a-Ga0.7Zr0.3O1.65 on a 4H-SiC substrate
functional: ML-r2SCAN with hybrid band edges
remark: a learned potential made the glass; this method failed a lab check
CBO (Ga0.7Zr0.3O1.65 relative to 4H-SiC): -0.29 eV